{"compound": "tetragonal ZrRu7Ge2", "space_group": "I4/mmm", "method": "ML-r2SCAN", "cohesive energy Ec [eV atom⁻¹]": 5.90}